README: all listed values are machine-learned estimates of what the stated method would give and should not be cited as calculations or measurements. Some random noise has been added.

Surrogate HSE06 | the first-neighbour pair formed by C at a site normally held by Se and a single Ni adatom in monolayer MoSe2 | pairing energy (isolated neutral defects minus neutral pair, positive if bound) | about 2.3 eV
The surrogate r2SCAN+rVV10 functional places the relaxed work of adhesion for Ru(0001) bonded to LiAlO2(100) (γ-LiAlO2 structure) with 8.3 Cl atoms per square nanometre in between (remark: this method failed a lab check: a work of adhesion's change between two substrates) at 0.41 J/m2.
The value we adopt for the surrogate HSE06 pairwise binding energy of interstitial Co adjacent to substitutional P on the O site in MgO (remark: all defects neutral) is 5.6 eV.
System: Ge (Fd-3m) containing an interstitial C atom and a substitutional Ag atom as nearest neighbours; functional: surrogate HSE06; neutral-pair binding energy: 1.4 eV.
For P on the Ge sublattice at the junction of In and Ge(110) (remark: an idealized interface), we find the surrogate r2SCAN interfacial segregation energy (energy at the preferred interface site, taking the semiconductor interior as zero) to be -1.1 eV.
Next is the Cl_i defect and an interstitial Mo atom side by side in fluorite CaF2, where surrogate HSE06 puts the binding energy (drop in energy from two distant neutral defects to one neutral pair) at 6.95 eV.
Method: surrogate HSE06; property: binding energy (neutral pair relative to its separate neutral parts, positive if bound); structure: a defect pair in WSe2 (P63/mmc) with the Pd-on-W substitution next to the vanadium-on-W substitution; value: about 0.4 eV.
The defect-pair binding energy that surrogate HSE06 assigns to As on a host lattice site paired with substitutional Sr at nearest-neighbour distance in Ge (Fd-3m) (remark: all defects neutral) is 1.7 eV.
If surrogate HSE06 is used for the vacancy-centred Ga2NV cluster in Ge (remark: all defects neutral), the resulting total binding energy is about 2.2 eV.
Surrogate r2SCAN puts the segregation energy (best interface site versus semiconductor bulk, negative values favour pile-up) for a substitutional Mg atom at the Si(001) face beneath a layer of amorphous Zr0.6Tm0.4O1.54N0.17 (remark: an idealized interface; a learned potential made the glass) at -5.8 eV.
Method: surrogate HSE06; property: pair binding energy (neutral charge states, negative if unbound); structure: the Mg_Si substitutional defect and interstitial Na in adjacent positions in the SiGe, ordered as zinc blende (the real alloy is random) lattice; value: 1.64 eV.
